Properties predicted by machine learning for known or invented materials (not simulated directly):

Within ML-DFT (r2SCAN), Na2Zn11S12 (P-4m2) is found to have a high-frequency dielectric constant ε∞ of 5.15. K2CsInCl6 (Fm-3m) was studied in ML-r2SCAN+rVV10, where its modulus of rigidity (G) equals 7.7 GPa.